ML estimates for real and hypothetical materials (not calculations).

With ML-HSE, we obtain for the thallium indium fluoride TlInF6 (P21/m, #11) an optical permittivity ε_opt of 2.54.

With ML-r²SCAN, we obtain for H19C18N12 (P-1, #2) an optical permittivity ε_opt of 2.88.

Calculations on Cu2AuPS4 (I-42m) with ML-r²SCAN and HSE06 yield an optical permittivity ε_opt of 7.87.

Calculations on ZnTa2O6 (zinc tantalate) (P42/mnm, #136) with ML-r²SCANh yield an optical permittivity ε_opt of 4.72.

With ML-r²SCAN, we obtain for NaFe3O5 (Pnnm) an optical permittivity ε_opt of 5.89.

With ML-r²SCAN, we obtain for La3NdCu4Te8 (R-3m) an optical permittivity ε_opt of 10.1.

With ML-r²SCAN, we obtain for SrMg2SbAs (P3m1, #156) a clamped-ion permittivity ε_∞ computed with the r2SCAN functional of 8.1.

With ML-r²SCANh, we obtain for Rb2MnO4 (rubidium manganate) (P-62m, #189) an optical permittivity ε_opt of 2.73.

Calculations on Bi2GeS5 (P21/c, #14) with ML-HSE yield an optical permittivity ε_opt of 8.1.

With ML-r²SCAN+U and HSE06, we obtain for Ca3MgSi2O8 (Pmc21) an optical permittivity ε_opt of 2.78.

With ML-r²SCAN, we obtain for the scandium yttrium telluride ScYTe3 (R3m, #160) a clamped-ion permittivity ε_∞ computed with the r2SCAN functional of 9.2.

Calculations on the titanium vanadium oxide TiV2O7 (Pa-3, #205) with ML-HSE yield an optical permittivity ε_opt of 4.33.

With ML-r²SCANh, we obtain for Nd2O3 (C2/m) an optical permittivity ε_opt of 4.16.

With ML-r²SCAN, we obtain for the sodium calcium osmium oxide NaCa2OsO6 (P21/c, #14) a clamped-ion permittivity ε_∞ computed with the r2SCAN functional of 6.52.

Calculations on the samarium tantalum oxide Sm3TaO7 (P-3, #147) with ML-r²SCAN and HSE06 yield an optical permittivity ε_opt of 4.08.

Calculations on the titanium niobium oxide Ti2Nb2O9 (P21/c, #14) with ML-HSE yield an optical permittivity ε_opt of 5.38.